Source of all values: a machine-learned model estimating the named method's output, not calculations or measurements. Some random noise has been added.

Using estimated r2SCAN, we find that the segregation energy (final minus initial energy as the dopant leaves the semiconductor interior for the best interface site) for the Fe interstitial sitting between the TiCr2 film and the Si(111) surface (remark: an idealized interface) is about -2.6 eV.
The estimated r2SCAN prediction for the interfacial dopant segregation energy of interstitial N sitting between the VGe2 film and the SiGe(110) surface (remark: an idealized interface) is about -2.2 eV.
Turning to the Cd (hcp)/Si(001) interface with the Cr interstitial (remark: an idealized interface), the estimated r2SCAN dopant segregation energy amounts to -0.4 eV.
With exchange and correlation described by estimated r2SCAN, the solute segregation energy (energy with the dopant at its preferred interface site less that with it in the semiconductor) for Mg on the Si sublattice located at the Si(110)/CoSi (FeSi type) boundary (remark: an idealized interface) is about -2.8 eV.
The value we adopt for the estimated r2SCAN segregation energy (final minus initial energy as the dopant leaves the semiconductor interior for the best interface site) of an interface between amorphous In0.9P0.1O1.6 and Si(001) containing Sn on a host lattice site (remark: an idealized interface; a learned potential made the glass) is -0.41 eV.
The estimated r2SCAN data give the interfacial segregation energy (energy at the preferred interface site, taking the semiconductor interior as zero) for one Be atom in place of a host Si atom at the interface that SiGe(110) forms with Ti2Pd3 (relaxed from COD 1522188) (remark: an idealized interface) as about -1.13 eV.
The estimated r2SCAN functional places the segregation energy (dopant energy at the best interface site minus that inside the semiconductor) for In on the Ge sublattice at the interface of Ge(001) with an overlayer of Ir2Si (remark: an idealized interface) at -0.9 eV.
Density functional theory with estimated r2SCAN puts the segregation energy (final minus initial energy as the dopant leaves the semiconductor interior for the best interface site) for N on the Si sublattice at the interface of Mg on Si(001) (remark: an idealized interface) at -3.3 eV.
With the estimated r2SCAN functional, the dopant segregation energy (best interface site relative to the semiconductor interior, negative if the interface is preferred) for one Ga atom in place of a host Si atom where ScPd3 meets Si(001) (remark: an idealized interface) works out to -0.8 eV.
Property: segregation energy (dopant energy at the best interface site minus that inside the semiconductor); system: the NiSi2/Ge(110) heterointerface hosting interstitial Cl (remark: an idealized interface); estimated r2SCAN value: about -1.6 eV.
Property: dopant segregation energy (best interface site relative to the semiconductor interior, negative if the interface is preferred); system: one Sb atom in place of a host Si atom at the Ga (α-gallium)/Si(111) interface (remark: an idealized interface); estimated r2SCAN value: -0.9 eV.
Density functional theory with estimated r2SCAN puts the interfacial segregation energy for the amorphous SrO/SiGe(001) interface with a single H interstitial (remark: an idealized interface; a learned potential made the glass) at -0.59 eV.
